Surrogate-model predictions

| compound | space group | case | theory | result |
|---|---|---|---|---|
| rock-salt MgO | - | C on Mg's site next to Li on Mg's site | surrogate HSE06 | binding energy of the complex formed via C_Mg(-1) + Li_Mg(-1) → C_Mg–Li_Mg(-2) 0.09 eV |
| cubic diamond (C) | - | Pt substituting for C paired with an extra, interstitial Be atom | ML-estimated HSE06 | binding energy when E_F lies at the valence band's top 0.05 eV |
| monoclinic ZrO2 | - | complex of interstitial O and Y at a site normally held by Zr at nearest-neighbour separation | ML-predicted HSE06 | binding energy with pair and constituents neutral 1.01 eV |
| Cu2O | Pn-3m | In_Cu-Zr_Cu complex | surrogate HSE06 | binding energy (Fermi level at mid-gap) 0.04 eV |